Formula & Symmetry & Method & Remark & Result \\
\hline
SnTe$_3$ & R$\bar{3}$m, No. 166 & ML-r2SCAN+rVV10 & - & permittivity at 633 nm (ε2) 19.5 \\
CaZn$_4$O$_5$ & P3m1, No. 156 & ML-DFT (r2SCAN) & - & electron Frohlich coupling 1.01 \\
glassy Al–La–O (28.4 at.% Al, 11.6 at.% La and 60 at.% O) & - & ML-r2SCAN+rVV10 & a learned potential made the glass & mean coordination of the cations 5.15 \\
Ta$_6$HfCu$_5$ & Immm, No. 71 & ML-DFT (r2SCAN) & - & lowest plasmon 18.2 eV \\
Ba$_2$Zn$_5$Ga$_3$ & P4/mmm, No. 123 & ML-DFT (r2SCAN) & - & Poisson ratio 0.282 \\
Ca$_2$In$_9$Nb & P4/mmm, No. 123 & ML-DFT (r2SCAN) & - & daylight through a 10 nm film 17.9 % \\
Sr4PoTe3 & Cm & ML-r2SCAN+rVV10 & - & predicted least direct gap 2.20 eV \\
EuSnSbO6 & P312 & ML-r2SCAN shifted to the HSE06 gap & - & predicted onset above band gap 0.075 eV \\